Predictions of a model fitted to DFT for materials that may not exist (not calculations):

monoclinic Cu26CoFe5P7 (C2/m, No. 12) was studied in ML-DFT-r2SCAN, where its width of hyperbolic range equals 0.000 eV.
Within ML-DFT-r2SCAN, Rh2TiIn (Fm-3m) is found to have an interband ε2 (2 eV) of 18.5.
cubic zirconia(110)/tetragonal tellurium dioxide (101) was studied in ML-r²SCAN+rVV10, where its shortest distance across equals 1.99 Å.
Within ML-r²SCAN with HSE06 band edges, a nickel substitutional on magnesium in α-anhydrous magnesium sulfate (at the chemical potential limit most favorable to the defect) (remark: further charges may be stable) is found to have a formation energy with Fermi level at valence band top (charge -1) of 5.96 eV.